Estimates, from a fitted model

# ML-estimated Debye temperature [K]; ML-estimated formation enthalpy [eV per atom]; ML-estimated volume per atom [Å^3]
RuEuO 307, -1.85, 15.77
SnAgSe (P63mc) 172, -0.25, 23.6
Ga6Te2Ni 235, -0.31, 20.8
Sb2O (Pa-3) 227, -0.66, 21.8
Mn6Co2Ge3O12 453, -1.85, 11.74
TaGeSi 471, -0.37, 15.43
Ba0.85Pd3.6Rh0.4As12 269, -0.39, 20.1
Mn3TlN 317, -0.26, 13.31
Hf0.6Ti0.4IrSi 332, -1.06, 15.12
Zr0.02Ta0.98 256, -0.03, 18.16
ZrPdNi2 389, -0.61, 13.98
Yb3TeBO5 291, -3.09, 14.37
Ni0.025Mn0.025HfTe3 170, -0.74, 28.5
NdAgCu4 265, -0.19, 15.72
LuZnAu4 191, -0.51, 17.77
NiV2 437, -0.12, 12.85
YbF2 (ytterbium(II) fluoride) 324, -4.04, 14.59
K2Ni12P7 384, -0.56, 13.14
DyIrSi3 364, -0.81, 16.81
DyAgSn2Ge3 229, -0.29, 21.9
GaBRu 519, -0.37, 11.52
Ce3Bi4Mg3 180, -0.75, 30.3
Pd0.9In0.1 265, -0.20, 15.17
SrCoO 330, -1.74, 16.99
Ca9V2ZnSi6O27 551, -3.19, 12.77
DyAgAs2 257, -0.81, 20.2
Eu0.94Er0.06Au 148, -0.84, 27.1
TaO1.7S0.3 368, -2.61, 12.75
K1.13PdRu0.87C2 243, 0.07, 20.2
YBiSeSO (P4/nmm) 225, -1.81, 21.8
YIn7Au3 197, -0.36, 22.1
Fe0.8Ni0.2P 605, -0.53, 11.90